## La2 Pb1 Se4 (I-42d, tetragonal)
ML-r2SCAN+rVV10 and r2SCAN results
strongest infrared line's intensity: 684 km/mol

## CaMoO4 (P21/c)
ML-r²SCAN results
strongest infrared line's intensity: 732 km/mol

## Mg4Nb2O9 (P-3c1)
ML-r²SCAN results
strongest infrared line's intensity: 2932 km/mol

## Co1 Mn1 O6 Ta1 (P42nm, tetragonal)
ML-r2SCAN+U and HSE06 results
strongest infrared line's intensity: 2916 km/mol

## Cu2 Nb4 O11 (C2/c, monoclinic)
ML-r2SCAN+U and HSE06 results
strongest infrared line's intensity: 4357 km/mol

## Rb3MnF7 (P4/mbm)
ML-r2SCAN+U and HSE06 results
strongest infrared line's intensity: 867 km/mol

## O5 Si2 Sr1 (Cmce, orthorhombic)
ML-r²SCAN results
strongest infrared line's intensity: 1095 km/mol

## C2 Ca2 F3 O6 Y1 (Pbcn, orthorhombic)
ML-r²SCAN results
strongest infrared line's intensity: 2009 km/mol

## M'-HoTaO4
ML-r²SCAN results
strongest infrared line's intensity: 1229 km/mol

## C7H4Cl4FGaO (P21/m)
ML-r2SCAN+rVV10 and r2SCAN results
strongest infrared line's intensity: 805 km/mol

## Cs3B6O10Br (R3m)
ML-r²SCAN results
strongest infrared line's intensity: 5444 km/mol

## Cd1 K1 La1 O3 (P4mm, tetragonal)
ML-r²SCAN results
strongest infrared line's intensity: 1324 km/mol